Machine-learning estimates, not calculations

| crystal | symmetry | case | theory | remark | result |
|---|---|---|---|---|---|
| BN | F-43m | single In atom replacing B and C at a site normally held by N on neighbouring sites | ML-predicted HSE06 | - | energy released by the reaction C_N(+1) + In_B(+1) → C_N–In_B(+2) 1.14 eV |
| polar orthorhombic HfO2 | - | substitutional Cu on the Hf sublattice next to Mg replacing a Hf atom | surrogate HSE06 | - | association energy for Cu_Hf(-2) + Mg_Hf(-2) → Cu_Hf–Mg_Hf(-4) -0.24 eV |
| bulk 2H-WSe2 | - | Ge_W substitutional defect as a nearest neighbour of one Ti atom in place of a host W atom | ML-estimated HSE06 | - | binding energy (positive if they attract) (Ge_W(-1) + Ti_W(-2) → Ge_W–Ti_W(-3)) -0.8 eV |
| bixbyite In2O3 | - | -1 state of B interstitial | ML-r2SCAN | - | diffusion barrier 1.89 eV |
| m-ZrO2 | - | nearest-neighbor pair of a F interstitial and C in place of one Zr atom | ML-HSE06 | shallow levels aren't counted | +2/+1 level, VBM-referenced 0.44 eV |
| anatase TiO2 | - | complex of a vacancy on the Ti site and an extra, interstitial Be atom | surrogate HSE06 | shallow levels aren't counted | transition level above valence band (+2/-2) 1.59 eV |
| alpha-Al2O3 | R-3c | Ge on Al's site next to W on Al's site | ML-predicted HSE06 | - | binding energy at E_F = the valence band's top -1.42 eV |
| crystalline InGaZnO4, with Ga and Zn ordered in rows | - | complex of Y substituting for In and Zr at a Ga site | estimated HSE06 | - | neutral binding energy 0.12 eV |
| zinc-blende InP | - | vacancy-mediated Cd_In (V_In partner) in the -4 charge state | estimated r2SCAN | - | diffusion barrier 1.78 eV |
| LiTaO3 | R3c | mobile interstitial Co in charge state +3, rhombohedral | ML-predicted HSE06 | - | rate-limiting migration barrier 2.16 eV |
| 4H-SiC | - | substitutional Ge on the Si site paired with Li occupying one C site at nearest-neighbour distance | ML-estimated HSE06 | - | reaction energy gain for Ge_Si(0) + Li_C(0) → Ge_Si–Li_C(0) 0.44 eV |
| rhombohedral LaAlO3 | - | Ge at a site normally held by Al directly beside one Nb atom in place of a host La atom | ML-HSE06 | shallow levels aren't counted | +2/+1 charge-state transition energy above the VBM 3.81 eV |
| rutile GeO2 | - | Si atom occupying a Ge lattice site complexed with vanadium in an interstitial position | ML-HSE06 | shallow levels aren't counted | Ec − ε(+1/0) 0.25 eV |
| zinc-blende aluminium arsenide | - | interstitial vanadium diffusion, +2 charge state | ML-estimated r²SCAN | - | migration barrier 1.68 eV |
| β-Si3N4 | - | In on Si's site next to interstitial Si | ML-predicted HSE06 | - | binding energy (positive if they attract) (between neutral defects) 3.9 eV |
| alpha-quartz SiO2 | P3221 | complex of C in place of one O atom and Sc replacing a Si atom | ML-HSE06 | - | defect-pair binding energy for C_O(+2) + Sc_Si(-1) → C_O–Sc_Si(+1) 3.95 eV |